Neural-network predictions (not calculations)

Y2Sc2Pd3S10 (R3c) by ML-r²SCAN, averaged at 300 K, over all directions → mean hole mass 2.36 mₑ
crystalline Ir3Zr gate on a-HfO2, with 4.5 interfacial O atoms per nm² by ML-r2SCAN meta-GGA (remark: a learned potential made the glass) → unrelaxed work of separation 3.65 J/m²
MgNbV7Ni35Pt20 (No. 160) by ML-r2SCAN meta-GGA → formation energy -0.26 eV/atom
Ca on GaN(000-1) by ML-r²SCAN with HSE06 band edges (remark: this method failed a lab check) → electron barrier 0.76 eV